ML-HSE06+SOC gives the InGaP (56.25% In)/ZnCdS (68.75% Zn) interface on a (110) InP substrate (remark: this method failed a lab check) a hole barrier from the first layer into the second of 0.8 eV.

ML-HSE06+SOC predicts that the indium arsenide/gallium arsenide interface on a (001) GaSb substrate (remark: this method failed a lab check) has a hole barrier from the first layer into the second of -0.3 eV.

ML-HSE06+SOC gives the Al₀.₆₂₅Ga₀.₃₇₅As₀.₃₇₅P₀.₆₂₅/GaAsSb (75% Sb) interface on a (110) InP substrate (remark: this method failed a lab check) a hole barrier from the first layer into the second of -1.0 eV.

ML-HSE06+SOC predicts that the In₀.₅Al₀.₅As₀.₇₅P₀.₂₅/Al₀.₅Ga₀.₅As₀.₅₆₂₅P₀.₂₅Sb₀.₁₈₇₅ interface on a (001) GaAs substrate (remark: this method failed a lab check) has a hole barrier from the first layer into the second of -0.2 eV.

ML-HSE06+SOC gives Al0.5Ga0.5As0.75Sb0.25/Al0.75Ga0.25As0.625Sb0.375 on InP(001) (remark: this method failed a lab check) a hole barrier from the first layer into the second of 0.1 eV.

ML-HSE06+SOC predicts that the InPSb (31.25% Sb)/ZnMgSe (50% Zn) interface on a (001) InP substrate (remark: this method failed a lab check) has a hole barrier from the first layer into the second of 1.6 eV.

ML-HSE06+SOC predicts that the magnesium selenide/indium phosphide interface on a (001) In₀.₆₂₅Ga₀.₃₇₅P substrate (remark: this method failed a lab check) has a hole barrier from the first layer into the second of -1.4 eV.

ML-HSE06+SOC predicts that the InAlP (87.5% In)/In₀.₄₃₇₅Al₀.₅₆₂₅As₀.₆₂₅P₀.₃₇₅ interface on a (110) GaAs substrate (remark: this method failed a lab check) has a hole barrier from the first layer into the second of 0.0 eV.

ML-HSE06+SOC gives the indium arsenide/In₀.₁₈₇₅Al₀.₇₅Ga₀.₀₆₂₅As₀.₂₅Sb₀.₇₅ interface on a (001) InAs substrate (remark: this method failed a lab check) a hole barrier from the first layer into the second of -0.2 eV.

ML-HSE06+SOC predicts that the indium arsenide/Al₀.₈₇₅Ga₀.₁₂₅As₀.₆₈₇₅Sb₀.₃₁₂₅ interface on a (110) GaSb substrate (remark: this method failed a lab check) has a hole barrier from the first layer into the second of -0.1 eV.

ML-HSE06+SOC gives the In₀.₂₅Ga₀.₇₅P₀.₃₇₅Sb₀.₆₂₅/indium phosphide interface on a (001) In₀.₂₅Al₀.₇₅Sb substrate (remark: this method failed a lab check) a hole barrier from the first layer into the second of 0.6 eV.

ML-HSE06+SOC gives the SiGe (87.5% Ge)/InAlP (50% In) interface on a (110) Si₀.₂₅Ge₀.₆₅₆₂₅Sn₀.₀₉₃₇₅ substrate (remark: this method failed a lab check) a hole barrier from the first layer into the second of 1.3 eV.

ML-HSE06+SOC predicts that the Al₀.₅₆₂₅Ga₀.₄₃₇₅As₀.₆₈₇₅P₀.₃₁₂₅/AlAsP (25% P) interface on a (001) GaAs substrate (remark: this method failed a lab check) has a hole barrier from the first layer into the second of 0.3 eV.

ML-HSE06+SOC predicts that Al0.3125Ga0.6875As/In0.25Ga0.75As on InP(001) (remark: this method failed a lab check) has a hole barrier from the first layer into the second of -0.1 eV.

ML-HSE06+SOC predicts that In0.0625Al0.9375As/In0.375Al0.0625Ga0.5625P on In0.125Al0.875As(001) (remark: this method failed a lab check) has a hole barrier from the first layer into the second of -0.1 eV.

ML-HSE06+SOC gives the In₀.₇₅Al₀.₂₅P₀.₅Sb₀.₅/InGaAs (50% In) interface on a (001) InAs substrate (remark: this method failed a lab check) a hole barrier from the first layer into the second of 0.0 eV.